Machine-learning estimates, not calculations

At the ML-HSE06 level, one Li atom in place of a host Al atom immediately neighbouring a single Sr atom replacing Al in α-Al2O3 shows a neutral binding energy of 1.97 eV.
At the ML-predicted HSE06 level, the nearest-neighbour pair of a single Ga atom replacing C and the Ga_C substitutional defect in 4H-SiC shows a Fermi-level-dependent binding energy at the valence band's top of 0.53 eV.
According to ML-HSE06, interstitial Cl [+1] in bulk 2H-MoS2 has a hopping barrier for long-range diffusion of 1.27 eV.
According to ML-HSE06, Fe atom at an interstitial site in the 0 charge state in GaAs [F-43m] (zinc-blende) has a hopping barrier for long-range diffusion of 0.51 eV.